Estimated by a model fitted to DFT

We ran estimated HSE06 on the Mn_W-V_S pair in bulk 2H-WS2 and found that its binding energy (attraction positive) for Mn_W(-1) + v_S(0) → Mn_W–v_S(-1) is 0.55 eV. We ran estimated HSE06 on a nearest-neighbor pair of a Ni interstitial and an O vacancy in α-Al2O3 and found that its association energy for v_O(-1) + Ni_i(-1) → v_O–Ni_i(-2) is 2.67 eV. When C at an interstitial site in the first coordination shell of Fe at a site normally held by Y in cubic Y2O3 (space group Ia-3) is calculated with ML-estimated HSE06, the energy released by the reaction Fe_Y(0) + C_i(+4) → Fe_Y–C_i(+4) is 0.94 eV. When the Sn_Hf-H_i pair in m-HfO2 is calculated with ML-estimated HSE06, the equilibrium binding energy at the conduction band's bottom is -0.14 eV. We ran ML-HSE06 on B on the In sublattice next to the Si-on-In substitution in zinc-blende InP and found that its binding energy (positive if they attract) (Fermi level at the conduction band's bottom) is -0.09 eV. We ran estimated HSE06 on Zn on Ga's site next to interstitial Be in β-Ga2O3 and found that its binding energy (positive if they attract) (Fermi level at the conduction band's bottom) is 1.08 eV. We ran ML-estimated HSE06 on substitutional Ge on the In site paired with Ag on the In sublattice at nearest-neighbour distance in bixbyite In2O3 (space group Ia-3) and found that its complex binding energy with E_F at the host's own trapped hole's level is -0.12 eV. We ran ML-estimated HSE06 on a complex of a Ca_Sn substitution and a Ta atom occupying a Sn site in rutile SnO2 and found that its binding energy (positive if they attract) (Fermi level at the conduction band's bottom) is 1.3 eV.